Predictions of a model fitted to DFT for known or invented materials (not first-principles results).

When NaAg7Sn8Sb8 (Aem2) is calculated with ML-r²SCAN, the imaginary part of the dielectric function at 633 nm is 30.9. We ran ML-r²SCAN on Ta₄V₅Ge₆Au₅ (No. 164) and found that its imaginary part of the dielectric function at 633 nm is 22.4. When Ca5Pd2Pt (I4/mcm) is calculated with ML-r²SCAN, the imaginary part of the dielectric function at 633 nm is 11.9. We ran ML-r²SCAN on MoTiSc₂Y₂Sr₂ (No. 123) and found that its imaginary part of the dielectric function at 633 nm is 14.9. We ran ML-r²SCAN on Y2Ir4In3Ge (P-4m2) and found that its imaginary part of the dielectric function at 633 nm is 19.5. We ran ML-r²SCAN on Hf₇As₂Bi₂ (No. 44) and found that its imaginary part of the dielectric function at 633 nm is 19.0. When AgIn4Bi (C2/m) is calculated with ML-r²SCAN, the imaginary part of the dielectric function at 633 nm is 26.0. When the Fe-Pd-Ag-Al compound FePdAgAl (No. 216) is calculated with ML-r²SCAN, the imaginary part of the dielectric function at 633 nm is 12.1.